* CsSc₃Os₂Sn (#139), (114)-oriented surface: ML-r2SCAN meta-GGA r2SCAN-calculated oxygen adsorption energy ΔE_O -2.08 eV
* TiCd9In4O17 (I4/mmm), (103) surface: ML-RPBE RPBE adsorption energy of CO -0.71 eV
* LuAuTiRu₃ (#156), (101̄3)-oriented surface: ML-RPBE energy of hydrogen adsorption with the revised Perdew–Burke–Ernzerhof (RPBE) functional -0.76 eV
* MgLaCr (Pnma), (100) surface: ML-r2SCAN meta-GGA DFT-r2SCAN OH adsorption energy -2.25 eV
* Ca₉Ti₃Ga₅Ag₃Mo (#99), (103)-oriented surface: an ML model of the study of adsorption in HSE06 (starting from r²SCAN's structures) hybrid-DFT (HSE06) adsorption energy for *H -0.98 eV
* Hf₅Au₃As₂ (#166), (101̄10)-oriented surface: an ML model of the study of adsorption in HSE06+D4 (starting from r²SCAN's structures) energy of adsorption of CO from the D4-corrected HSE06 hybrid functional -2.53 eV
* FeCu (C2/m), (100) surface: ML-RPBE energy of oxygen adsorption with the revised Perdew–Burke–Ernzerhof (RPBE) functional -0.05 eV
* Ti₄Ag₃ (#139), (001)-oriented surface: ML-RPBE RPBE adsorption energy of CH₃ 1.15 eV
* Ho₂Pd₅Au₁₂ (#166), (101̄1)-oriented surface: ML-RPBE energy of sulfur adsorption with the revised Perdew–Burke–Ernzerhof (RPBE) functional -1.05 eV
* LiLu2CH3 (P63/mmc), (11-22) surface: ML-r2SCAN meta-GGA r2SCAN-calculated hydrogen adsorption energy ΔE_H -0.82 eV
* W₄FeB₄ (#38), (010)-oriented surface: ML-RPBE energy of hydrogen adsorption with the revised Perdew–Burke–Ernzerhof (RPBE) functional -0.50 eV
* Ni₂Pt₃ (#71), (010)-oriented surface: an ML model of the study of adsorption in HSE06 (starting from r²SCAN's structures) adsorption energy E_ads of CO calculated with the HSE06 hybrid functional -1.70 eV
* Fe₃SiTe₄ (#160), (112̄0)-oriented surface: an ML model of the study of adsorption in HSE06+D4 (starting from r²SCAN+rVV10's structures) E_ads(S) from HSE06+D4 -0.83 eV
* Ti3Ni20B6 (Fm-3m), (311) surface: ML-r2SCAN meta-GGA r2SCAN-calculated hydrogen adsorption energy ΔE_H -0.87 eV
* MgCo₃ (#221), (221)-oriented surface: ML-BEEF-vdW, on RPBE's structures BEEF-vdW oxygen adsorption energy E_ads -1.18 eV
* Ga₂GeS (#122), (110)-oriented surface: an ML model of the study of adsorption in HSE06 (starting from r²SCAN+rVV10's structures) hybrid-DFT (HSE06) adsorption energy for *S -0.32 eV
* Sc₂MgPd₄Zn (#166), (011̄5)-oriented surface: ML-BEEF-vdW, on RPBE's structures BEEF-vdW sulfur adsorption energy E_ads -2.26 eV
* ScCo₃Mn₉ (#12), (001)-oriented surface: an ML model of the study of adsorption in HSE06+D4 (starting from r²SCAN's structures) energy of adsorption of COOH from the D4-corrected HSE06 hybrid functional -2.36 eV
* Mn2Te3 (C2/m), (100) surface: ML-RPBE energy of hydrogen adsorption with the revised Perdew–Burke–Ernzerhof (RPBE) functional 0.55 eV
* Y2Al2GeSi (Amm2), (031) surface: ML-RPBE energy of hydrogen adsorption with the revised Perdew–Burke–Ernzerhof (RPBE) functional -0.37 eV
* HfPm₃N₄ (#65), (201)-oriented surface: ML-RPBE RPBE adsorption energy of OH -1.20 eV
* Ce₂TaCu₃Ge₃ (#47), (001)-oriented surface: an ML model of the study of adsorption in HSE06 (starting from r²SCAN's structures) hybrid-DFT (HSE06) adsorption energy for *H -0.82 eV
* Cu₃TaBa₄ (#10), (001)-oriented surface: ML-r2SCAN meta-GGA r2SCAN-calculated hydrogen adsorption energy ΔE_H -0.60 eV
* ScGa3 (R-3m), (0001) surface: an ML model of the study of adsorption in HSE06 (starting from r²SCAN's structures) hybrid-DFT (HSE06) adsorption energy for *H -0.04 eV
* RaTi(BO₃)₂ (#148), (101̄4)-oriented surface: an ML model of the study of adsorption in HSE06+D4 (starting from r²SCAN's structures) energy of adsorption of NH₃ from the D4-corrected HSE06 hybrid functional -1.01 eV
* CuAlO₂ (copper aluminum dioxide) (#122), (110)-oriented surface: ML-RPBE energy of hydrogen adsorption with the revised Perdew–Burke–Ernzerhof (RPBE) functional 0.05 eV
* Ba₃PdP₄ (#71), (001)-oriented surface: an ML model of the study of adsorption in HSE06 (starting from r²SCAN's structures) hybrid-DFT (HSE06) adsorption energy for *O -0.32 eV
* HoPt3H (P4mm), (111) surface: ML-RPBE energy of hydrogen adsorption with the revised Perdew–Burke–Ernzerhof (RPBE) functional -0.43 eV
* Co₂SbTe₃ (#7), (010)-oriented surface: an ML model of the study of adsorption in HSE06 (starting from r²SCAN's structures) adsorption energy E_ads of H₂O calculated with the HSE06 hybrid functional -0.45 eV
* NdPtGa3 (I-4m2), (001) surface: ML-RPBE energy of carbon adsorption with the revised Perdew–Burke–Ernzerhof (RPBE) functional 2.89 eV
* Zr2TiGeSbPd2 (P-6), (12-31) surface: ML-BEEF-vdW, on RPBE's structures BEEF-vdW-computed energy of adsorption for CH₃ 0.07 eV
* Mg₂CoIn (#63), (130)-oriented surface: an ML model of the study of adsorption in HSE06+D4 (starting from r²SCAN's structures) E_ads(H) from HSE06+D4 -0.68 eV